N₂₇Th₂₆ (#225)
functional: ML-r2SCAN
magnetization M: 0.000 μB per atom

Ag₅Ba₂LaSe₆(010) surface (#12), from the bulk band edges
functional: ML-r2SCAN
conduction band minimum below the vacuum level: 3.23 eV